{"compound": "AgYP", "space_group": "I4/mmm", "method": "ML-r²SCAN", "ε2 at 2 eV excluding the intraband (Drude) term": 10.4}
{"compound": "ordered Mg1.5Zn4.5F", "space_group": "Immm", "method": "ML-r²SCAN", "ε2 at 2 eV excluding the intraband (Drude) term": 23.5}
{"compound": "Li6Th6Mn3In2Hg2", "space_group": "P4/mbm", "method": "ML-r²SCAN", "ε2 at 2 eV excluding the intraband (Drude) term": 21.4}
{"compound": "Ba4V2In2Ge3Pt4", "space_group": "P-4m2", "method": "ML-r²SCAN", "ε2 at 2 eV excluding the intraband (Drude) term": 14.5}
{"compound": "CoGaInCaBa3", "space_group": "R-3m", "method": "ML-r²SCAN", "ε2 at 2 eV excluding the intraband (Drude) term": 12.2}
{"compound": "Au3InSb", "space_group": "Cmcm", "method": "ML-r²SCAN", "ε2 at 2 eV excluding the intraband (Drude) term": 20.4}
{"compound": "IrRuMn2", "space_group": "P4/mmm", "method": "ML-r²SCAN", "ε2 at 2 eV excluding the intraband (Drude) term": 36.6}
{"compound": "YTi3Zn6Ge8Rh2", "space_group": "P-6m2", "method": "ML-r²SCAN", "ε2 at 2 eV excluding the intraband (Drude) term": 25.0}
{"compound": "Y4InO2S", "space_group": "P-6m2", "method": "ML-r²SCAN", "ε2 at 2 eV excluding the intraband (Drude) term": 11.9}
{"compound": "SrCu6Al6", "space_group": "P321", "method": "ML-r²SCAN", "ε2 at 2 eV excluding the intraband (Drude) term": 25.1}
{"compound": "CuAuZr4N2", "space_group": "P-6m2", "method": "ML-r²SCAN", "ε2 at 2 eV excluding the intraband (Drude) term": 16.4}
{"compound": "Mg4La3Sr", "space_group": "Pmmm", "method": "ML-r²SCAN", "ε2 at 2 eV excluding the intraband (Drude) term": 15.6}